Estimated by a model fitted to DFT

orthorhombic Hf$_3$AlN(001)/hexagonal Re(10$\bar{1}$0) was studied in estimated r²SCAN+rVV10, where its ideal work of separation (W$_{sep}$) equals 4.42 J m-2. P63/mmc Ru(0001) on Pbcn AlTaO4(010) was studied in estimated r²SCAN+rVV10 (remark: this method failed a lab check: work of separation), where its ideal work of separation (W$_{sep}$) equals 1.58 J m-2. CaCu5-type ThIr$_5$(0001)/ZrSi2-type HfGe$_2$(010) was studied in estimated r²SCAN+rVV10, where its ideal work of separation (W$_{sep}$) equals 4.88 J m-2. bcc W(110)/double perovskite Ca$_3$WO$_6$(010) was studied in estimated r²SCAN+rVV10 (remark: this method failed a lab check: work of separation), where its ideal work of separation (W$_{sep}$) equals 2.26 J m-2. Within estimated r²SCAN+rVV10, I41/amd YSi2(001) on P63mc InN(10-10) (remark: this method failed a lab check: work of separation) is found to have an ideal work of separation (W$_{sep}$) of 1.94 J m-2. Within estimated r²SCAN+rVV10, tetragonal TaO$_2$(100)/orthorhombic V$_6$Si$_5$(010) is found to have an ideal work of separation (W$_{sep}$) of 2.23 J m-2. rock-salt InTe(111)/β-BaO$_2$H$_2$(001) was studied in estimated r²SCAN+rVV10 (remark: this method failed a lab check: work of separation), where its ideal work of separation (W$_{sep}$) equals 0.36 J m-2. tetragonal SrGa$_4$(112)/orthorhombic Ba$_2$PdF$_6$(100) was studied in estimated r²SCAN+rVV10 (remark: this method failed a lab check: work of separation), where its ideal work of separation (W$_{sep}$) equals 1.1 J m-2. Within estimated r²SCAN+rVV10, half-Heusler LiZnN(110)/monoclinic ZnWO$_4$(010) is found to have an ideal work of separation (W$_{sep}$) of 1.09 J m-2. D0a TaNi$_3$(010)/rhombohedral B$_6$As(10$\bar{1}$1) was studied in estimated r²SCAN+rVV10 (remark: this method failed a lab check: work of separation), where its ideal work of separation (W$_{sep}$) equals 4.28 J m-2. Within estimated r²SCAN+rVV10, A15 Nb$_3$Au(111)/bcc Nb(110) is found to have an ideal work of separation (W$_{sep}$) of 4 J m-2. tetragonal MoSi$_2$(001)/rhombohedral Ga$_3$PO$_7$(11$\bar{2}$0) was studied in estimated r²SCAN+rVV10 (remark: this method failed a lab check: work of separation), where its ideal work of separation (W$_{sep}$) equals 2.35 J m-2. orthorhombic BiVO$_4$(010)/ε-ZnO$_2$H$_2$(001) was studied in estimated r²SCAN+rVV10, where its ideal work of separation (W$_{sep}$) equals 1.12 J m-2. tetragonal Ta$_2$B(001)/cubic CrN(100) was studied in estimated r²SCAN+rVV10 (remark: this method failed a lab check: work of separation), where its ideal work of separation (W$_{sep}$) equals 3.22 J m-2. Within estimated r²SCAN+rVV10, tetragonal WSi$_2$(001)/orthorhombic Pd$_3$S(111) is found to have an ideal work of separation (W$_{sep}$) of 3.99 J m-2. cubic ScPt$_3$(110)/bcc Mo(111) was studied in estimated r²SCAN+rVV10, where its ideal work of separation (W$_{sep}$) equals 5.23 J m-2.